# Estimates from a network trained on simulations for known or invented materials (not calculations)

At the ML-r²SCAN+rVV10 level, Ni56Pb21Si6S17 glass (remark: a learned potential made the glass) shows a ΔEf of -0.21 eV/atom.

According to ML-r²SCAN+rVV10, Ge9Te91 glass (remark: a learned potential made the glass) has a ΔEf of 0.11 eV/atom.

According to ML-r²SCAN+rVV10, amorphous Sr58Zr42 oxide (remark: a learned potential made the glass) has a ΔEf of -3.40 eV/atom.

At the ML-r²SCAN+rVV10 level, amorphous Ti53Ba29Ta18 oxide (remark: a learned potential made the glass) shows a ΔEf of -3.33 eV/atom.

At the ML-r²SCAN level, Ca63La30Al7 glass (remark: a learned potential made the glass) shows a ΔEf of 0.06 eV/atom.

At the ML-r²SCAN+rVV10 level, B33H67 glass (at.%, ρ = 1.771 g/cm³) (remark: a learned potential made the glass) shows a ΔEf of -0.29 eV/atom.

At the ML-r²SCAN+rVV10 level, amorphous Si72Ti28 oxide (remark: a learned potential made the glass) shows a ΔEf of -3.04 eV/atom.

According to ML-r²SCAN+rVV10, (Al2O3)0.266(BaO)0.378(P2O5)0.133(SiO2)0.224 glass (remark: a learned potential made the glass) has a ΔEf of -3.12 eV/atom.